Estimates for ideal, clean interfaces

{"formula": "Pd2B(010) covered by Fe3Al(100)", "xc": "ML-estimated r²SCAN+rVV10", "interfacial work of separation [J/m²]": 3.9}
{"formula": "Nb3B4(001) covered by Nb2B3(010)", "xc": "ML-estimated r²SCAN+rVV10", "interfacial work of separation [J/m²]": 6.77}
{"formula": "Ta(110) covered by TiH2(112)", "xc": "ML-estimated r²SCAN+rVV10", "interfacial work of separation [J/m²]": 3.15}
{"formula": "TiO2(112) (I41/amd) covered by Cu(100)", "xc": "ML-estimated r²SCAN+rVV10", "remark": "this method failed a lab check: work of separation", "interfacial work of separation [J/m²]": 0.84}
{"formula": "Cr3Si(110) covered by TmIn3(111)", "xc": "ML-estimated r²SCAN+rVV10", "interfacial work of separation [J/m²]": 3.26}
{"formula": "P63/mmc Er(10-10) on Cmcm CrB(010)", "xc": "ML-estimated r²SCAN+rVV10", "interfacial work of separation [J/m²]": 3.98}
{"formula": "BiPO4(10-10) covered by BaHI(001)", "xc": "ML-estimated r²SCAN+rVV10", "interfacial work of separation [J/m²]": 0.29}
{"formula": "P63/mmc Ru(0001) on Fd-3m ZnGa2O4(111)", "xc": "ML-estimated r²SCAN+rVV10", "remark": "this method failed a lab check: work of separation", "interfacial work of separation [J/m²]": 1.95}
{"formula": "Cu(110) covered by Sc2C(01-11)", "xc": "ML-estimated r²SCAN+rVV10", "interfacial work of separation [J/m²]": 2.57}
{"formula": "Sm2O2Te(101) covered by Pt(110)", "xc": "ML-estimated r²SCAN+rVV10", "remark": "this method failed a lab check: work of separation", "interfacial work of separation [J/m²]": 2.02}
{"formula": "TaAs(101) covered by NiSi(001)", "xc": "ML-estimated r²SCAN+rVV10", "interfacial work of separation [J/m²]": 3.11}
{"formula": "P63/m Nb3Se4(10-10) on P-3m1 PtTe2(0001)", "xc": "ML-estimated r²SCAN+rVV10", "interfacial work of separation [J/m²]": 0.89}
{"formula": "Pnma BaI2(100) on Immm Rb2PtS2(001)", "xc": "ML-estimated r²SCAN+rVV10", "interfacial work of separation [J/m²]": 0.33}
{"formula": "MnIr(112) covered by NiSi2(111)", "xc": "ML-estimated r²SCAN+rVV10", "interfacial work of separation [J/m²]": 3.64}
{"formula": "La(001) on TiN(001) (rock salt structure)", "xc": "ML-estimated r²SCAN+rVV10", "remark": "this method has passed no lab check, and failed one on pairs that react", "interfacial work of separation [J/m²]": 1.56}
{"formula": "Os(0001) on Si-ended Mo5Si3(110) (W5Si3 structure)", "xc": "ML-estimated r²SCAN+rVV10", "remark": "this method has passed no lab check, and failed one on pairs that react", "interfacial work of separation [J/m²]": 4.49}
{"formula": "Cu2CdSiTe4(001) covered by CrO2(100)", "xc": "ML-estimated r²SCAN+rVV10", "remark": "this method failed a lab check: work of separation", "interfacial work of separation [J/m²]": 0.89}
{"formula": "SrMg2As2(0001) covered by HfSi(001)", "xc": "ML-estimated r²SCAN+rVV10", "remark": "this method failed a lab check: work of separation", "interfacial work of separation [J/m²]": 1.37}
{"formula": "LaOBr(001) covered by TaTe4(100)", "xc": "ML-estimated r²SCAN+rVV10", "remark": "this method failed a lab check: work of separation", "interfacial work of separation [J/m²]": 0.19}
{"formula": "Ti2GaN(10-10) covered by TaB(010)", "xc": "ML-estimated r²SCAN+rVV10", "interfacial work of separation [J/m²]": 3.65}
{"formula": "ferroelectric orthorhombic ZrO2(100) covered by Rb2PtCl6(100)", "xc": "ML-estimated r²SCAN+rVV10", "interfacial work of separation [J/m²]": 0.31}
{"formula": "TiC(100) covered by Bi(01-15)", "xc": "ML-estimated r²SCAN+rVV10", "interfacial work of separation [J/m²]": 0.9}
{"formula": "HgCdTe2(112) [zincblende (110)] covered by TiTe2(0001)", "xc": "ML-estimated r²SCAN+rVV10", "remark": "this method failed a lab check: work of separation", "interfacial work of separation [J/m²]": 0.21}
{"formula": "AgYTe2(100) covered by Ba2PbO4(112)", "xc": "ML-estimated r²SCAN+rVV10", "interfacial work of separation [J/m²]": 1.49}
{"formula": "P4/nmm CaHCl(001) on Im-3 IrAs3(100)", "xc": "ML-estimated r²SCAN+rVV10", "interfacial work of separation [J/m²]": 0.24}
{"formula": "La2Zr2O7(110) covered by NbRu(101)", "xc": "ML-estimated r²SCAN+rVV10", "remark": "this method failed a lab check: work of separation", "interfacial work of separation [J/m²]": 1.35}
{"formula": "Ru(10-10) covered by NdTe(100)", "xc": "ML-estimated r²SCAN+rVV10", "interfacial work of separation [J/m²]": 2.85}
{"formula": "Bi2Se3(0001) covered by SrO2(001)", "xc": "ML-estimated r²SCAN+rVV10", "interfacial work of separation [J/m²]": 0.31}
{"formula": "Pt2Ge(10-10) covered by V2AlC(0001)", "xc": "ML-estimated r²SCAN+rVV10", "interfacial work of separation [J/m²]": 4.89}
{"formula": "I4/mcm Ir3Si(001) on P21/m ZrSe3(001)", "xc": "ML-estimated r²SCAN+rVV10", "remark": "this method failed a lab check: work of separation", "interfacial work of separation [J/m²]": 1.66}
{"formula": "Nb3Pt(110) covered by Ti2GaN(0001)", "xc": "ML-estimated r²SCAN+rVV10", "interfacial work of separation [J/m²]": 5.06}
{"formula": "RuAl2(001) covered by Li2S(111)", "xc": "ML-estimated r²SCAN+rVV10", "interfacial work of separation [J/m²]": 0.57}